| Compound | Symmetry | Functional | Density [g/cm³] |
|---|---|---|---|
| Zr6Si2Cu | I-42m, #121 | ML-PBEsol | 6.47 |
| BaCa4As3P3 | I-4m2, #119 | ML-r2SCAN+rVV10 | 3.68 |
| Zr9Sc5Se16S | Cmmm, #65 | ML-r2SCAN+rVV10 | 5.85 |
| Ag2MnAlSe4 | I-4 | ML-r2SCAN+rVV10 | 5.19 |
| NaZnIn2Sb3 | P4_2/mmc, #131 | ML-r²SCAN | 5.26 |
| Rb5S2ICl12 | Pmmn, #59 | ML-r²SCAN | 2.79 |
| V2ZnCo3 | P4/mmm | ML-r²SCAN | 8.06 |
| Mg2Mn(AsO4)2 | P2_1/c, #14 | ML-r2SCAN+U | 3.78 |